# ML estimates for real and hypothetical materials

ML-r²SCAN run on amorphous Si49Ir28Ge16Ba7 oxide (remark: a learned potential made the glass) finished: static relative permittivity = 6.96